crystal & space group & case & functional & remark & result \\
\hline
CsF3HSb & P-1 & H(i) center & ML-HSE06 & further charges may be stable & transition level ε(0/-1) measured from the VBM 3.1 eV \\
Ni6CuInN2 & Fm-3m & (331) surface & ML-PBEsol & - & surface formation energy 1.8 J/m^2 \\
Al5Na5O9Rb10S6 & Cmme & - & ML-HSE06 & - & estimated energy band gap 3.9 eV \\
Tl4Ga9Rh3O24 & P-1 & - & ML-r2SCAN & - & K0 147 GPa \\